{"compound": "Zr₄NbS₄", "space_group": "#87", "system": "(001)-oriented surface", "method": "ML-r2SCAN meta-GGA", "WF [eV]": 3.2}
{"compound": "HfGaSn₂", "space_group": "#63", "system": "(001)-oriented surface", "method": "ML-r2SCAN meta-GGA", "WF [eV]": 4.2}
{"compound": "AuErGe₃", "space_group": "#63", "system": "(001)-oriented surface", "method": "ML-r2SCAN meta-GGA", "WF [eV]": 4.3}
{"compound": "NiGe₄", "space_group": "#152", "system": "(10-11)-oriented surface", "method": "ML-DFT-LDA", "WF [eV]": 4.7}